Neither calculated nor measured, every value below is a machine-learned model's estimate of what the named method would find. Some random noise has been added.

Turning to the Cu(001)-on-polar orthorhombic hafnia-type HfO2(110) interface carrying N at a dose of 1.2e15 cm^-2 (remark: this method failed a lab check: a work of adhesion's change between two substrates), the ML-estimated r2SCAN+rVV10 relaxed work of adhesion amounts to about 0.4 J/m².
If ML-estimated r2SCAN+rVV10 is used for the W(110)/Ti-ended Ti5Si3(0001) (Mn5Si3 structure) stack with 0.87 ML of O between the layers (remark: this method has passed no lab check, and failed one on pairs that react), the resulting work of separation after relaxation is 2.00 J/m2.
With ML-estimated r2SCAN, the segregation energy (negative when the best interface site is more stable than a site inside the semiconductor) for Be substituting for Si at the interface of amorphous Dy2O3 on SiGe(001) (remark: an idealized interface; a learned potential made the glass) is -1.2 eV.
Within the ML-estimated HSE06 approximation, the pairwise binding energy for the nearest-neighbour configuration of an extra Ag atom between lattice sites and one Ga atom in place of a host Zn atom in ZnO (P63mc) (remark: all defects neutral) takes the value 0.2 eV.
Method: ML-estimated HSE06; property: binding energy; structure: HfZrO4 (Pc) containing the W_Hf substitutional defect and a vacancy left by a missing Zr atom as nearest neighbours (remark: all defects neutral); value: 2.7 eV.
The predicted pair stabilization energy (energy saved by combining two neutral defects into a neutral complex) for Y on the Ge sublattice in the first coordination shell of the Co interstitial in Ge (Fd-3m), using ML-estimated HSE06, is 1.7 eV.
Within the ML-estimated r2SCAN approximation, the relaxed work of separation (cost per unit area of detaching the film, with the impurity on the more favourable face) for Cu(111) on MoO2(-101) (tugarinovite structure) with O at 8.6 atoms per nm² trapped beneath the film (remark: not checked against measurements) takes the value 1.5 J/m².
Using ML-estimated HSE06, we find that the pairwise binding energy for a vacant Sc site directly beside Li at a site normally held by Sc in Sc2O3 (Ia-3) (remark: all defects neutral) is -0.79 eV.
Method: ML-estimated HSE06; property: binding energy (neutral pair relative to its separate neutral parts, positive if bound); structure: the first-neighbour pair formed by the Ti_i defect and Sb at a site normally held by Al in wurtzite AlN; value: 0.3 eV.
For the B_Si substitutional defect at an interface site in the Ti/Si(110) stack (remark: an idealized interface), the interfacial dopant segregation energy at the ML-estimated r2SCAN level of theory is about -0.6 eV.
